Values estimated by a neural network for known or invented materials (not simulated directly)

Compound	Space group	Functional	Remark	Highest phonon wavenumber at q = 0 (without LO–TO splitting) [cm^-1]
AlCoNi2	P4/mmm	ML-r²SCAN	without LO-TO splitting	337
monoclinic Ni₂BaO₄	P2₁/m	ML-r²SCAN	without LO-TO splitting	631
monoclinic AuCoGa₂N₄	Cc	ML-r²SCAN	without LO-TO splitting	787
monoclinic La₈As₄Au₃Se₆	C2/m	ML-r2SCAN+rVV10	without LO-TO splitting	198
rhombohedral Mo₃InCo₂S₈	R3̄m	ML-r²SCAN	without LO-TO splitting	395
monoclinic MnCaSb₄O₁₂	C2/c	ML-r2SCAN+U	without LO-TO splitting	771
monoclinic Ta₃LaO₉	C2/m	ML-HSE	without LO-TO splitting	957
orthorhombic GaLaCa	C222	ML-r²SCAN	without LO-TO splitting	172
triclinic GaBiTeO₆	P1̄	ML-r²SCAN	without LO-TO splitting	726
triclinic FeNdO₃	P1̄	ML-r2SCAN+U	without LO-TO splitting	682
cubic TaMg₃O₄	Pm3̄m	ML-r2SCAN+rVV10	without LO-TO splitting	576
triclinic Ti₄Sr₃BaO₁₂	P1	ML-r²SCAN	without LO-TO splitting	825